Values estimated by a neural network for known or invented materials (not calculations):

formula  space group  functional  remark  result
CsIn(CO3)2  R-3  ML-r²SCAN+rVV10  without LO-TO splitting  maximum zone-center phonon frequency (no LO-TO splitting) 1483 1/cm
amorphous Hf-Mg-O (cation ratio Hf:Mg = 72:28)  -  ML-r²SCAN+rVV10  a learned potential made the glass  mass density ρm 8.27 g/cm3